Output of a DFT surrogate for possibly hypothetical materials

Q: What does an ML model of the study of adsorption in HSE06+D4 (starting from r2SCAN+rVV10's structures) give for the (1 3 0) surface of Ti₄InN₂ (space group No. 63)?
A: The adsorption energy ΔE_H calculated with HSE06+D4 is -1.24 eV.

Q: What does ML-r2SCAN+U give for Ba₂Fe(HP₂O₇)(P₂O₇) (space group No. 1)?
A: The electron effective mass m* is 48 m0.

Task: estimate the ML-r²SCAN result for Mg₅Nb₃V₂SiB₆ (space group No. 65).
Answer: plasma frequency 3.19 eV

Task: estimate the ML-r²SCAN result for the (0 0 1) surface of Co₂Tc₂Ge (space group No. 139).
Answer: workfunction 4.72 eV